## GdTm2ZrIr3O15 in P4/mmm
ML-DFT (r2SCAN) results
wavelength (dip in reflectance): 478 nm

## CaGa2Bi2 intermetallic in R-3m
ML-r2SCAN+rVV10 results
wavelength (dip in reflectance): 549 nm